Output of a DFT surrogate (not calculations):

With ML-r²SCAN, we obtain for Ca$_{2}$NiPdGa$_{4}$ (space group #38) a density ρ of 5.85 g cm⁻³.
With ML-r²SCAN, we obtain for BeAlV$_{2}$CrIr$_{7}$ (space group #119) a density ρ of 16.0 g cm⁻³.